Wherever a method is named below, the value is a machine-learned estimate of what it would give, not a calculation or measurement. Some random noise has been added.

Evaluating the interface segregation energy for substitutional Bi at the interface that Ge(001) forms with Pd5In3 (relaxed from COD 1539292) (remark: an idealized interface) with surrogate r2SCAN gives -1.8 eV.
Within the surrogate r2SCAN approximation, the interface segregation energy for an interstitial C atom sitting between the NbAl3 film and the Si(111) surface (remark: an idealized interface) takes the value -2.74 eV.
The entry for the Ni interstitial at an interface site in the Yb3Si5 (AlB2 type with ordered vacancies)/SiGe(001) stack (remark: an idealized interface) records the surrogate r2SCAN dopant segregation energy (best interface site relative to the semiconductor interior, negative if the interface is preferred) as -1.5 eV.
When C at an interstitial site at the buried interface of amorphous In0.8Nb0.2O1.7-covered Si(001) (remark: an idealized interface; a learned potential made the glass) is treated with surrogate r2SCAN, the segregation energy (negative when the best interface site is more stable than a site inside the semiconductor) is -2.6 eV.
Within the surrogate r2SCAN approximation, the interfacial segregation energy (energy at the preferred interface site, taking the semiconductor interior as zero) for an interstitial Au atom at the junction of amorphous SnO2 and Si(001) (remark: an idealized interface; a learned potential made the glass) takes the value -1.4 eV.
Within surrogate r2SCAN, the interface segregation energy for an interface between amorphous SiO2 and Si(001) containing N on a host lattice site (remark: an idealized interface; a learned potential made the glass) comes to -2.2 eV.
Surrogate r2SCAN puts the solute segregation energy (energy with the dopant at its preferred interface site less that with it in the semiconductor) for an interstitial Ta atom where NiSi2 (fluorite type) meets Si(110) (remark: an idealized interface) at -2.41 eV.
Note that the surrogate r2SCAN segregation energy (energy change on moving the dopant from inside the semiconductor to its most stable interface site) for an interface between YB2 (relaxed from COD 1510853) and Si(111) containing one Hf atom in an interstitial position (remark: an idealized interface) is -1.4 eV.
The surrogate r2SCAN result for the bulk-to-interface transfer energy (dopant energy at the best interface site minus that in the semiconductor) of Be at a site normally held by Si in the interfacial region of Rh2Sn/Si(111) (remark: an idealized interface) is -2.09 eV.
The value we adopt for the surrogate r2SCAN bulk-to-interface segregation energy of N occupying one Si site in the interfacial region of TiPt3/Si(110) (remark: an idealized interface) is -2.7 eV.
Surrogate r2SCAN | Bi on the Si sublattice at the buried interface of Pt2Sn3 (relaxed from COD 1522860)-covered Si(110) (remark: an idealized interface) | bulk-to-interface transfer energy (dopant energy at the best interface site minus that in the semiconductor) | -1.24 eV
Surrogate r2SCAN puts the interface segregation energy (referenced to the dopant inside the semiconductor, negative if the best interface site attracts it) for Mo at an interstitial site at an interface site in the LaGe (relaxed from COD 7222537)/Si(110) stack (remark: an idealized interface) at -2.36 eV.
